Estimated by a model fitted to DFT

crystal  symmetry  case  functional  remark  result
monoclinic ZrO2  P21/c  complex of a W atom occupying a Zr site and a H_i interstitial  ML-HSE06  shallow levels aren't counted  -1/-2 level, VBM-referenced 4.95 eV
HfO2  Pca21  interstitial Li beside O on the Hf site  estimated HSE06  shallow levels aren't counted  transition level above valence band (-1/-2) 3.96 eV
quartz-type GeO2  -  extra, interstitial potassium atom beside an iron atom occupying a germanium site  surrogate HSE06  shallow levels aren't counted  ε(+1/0) above the valence band maximum 2.26 eV
4H-SiC  P63mc  Se on Si's site next to vanadium (V, which isn't a vacancy) on Si's site  ML-estimated hybrid DFT (HSE06)  shallow levels aren't counted  ε(+/0) − E_v 2.22 eV
bulk 2H-MoS2  -  Sr-on-Mo substitution directly beside Sn substituting for Mo  ML-estimated HSE06  shallow levels aren't counted  energy of the -1/-2 transition above the valence band top 0.63 eV
diamond cubic Si  Fd-3m  complex of substitutional Al on the Si sublattice and a vacant Si site  ML-estimated HSE06  shallow levels aren't counted  +1/0 level relative to the VBM 0.21 eV
zinc-blende GaAs  F-43m  complex of Si on the As site and a N_i interstitial  ML-estimated HSE06  shallow levels aren't counted  position of the 0/-1 level above the VBM 0.94 eV
hexagonal BN  -  substitutional Nb on the B site with one B atom in place of a host N atom as its nearest neighbour  ML-HSE06  shallow levels aren't counted  E(+1/0) − E_VBM 2.44 eV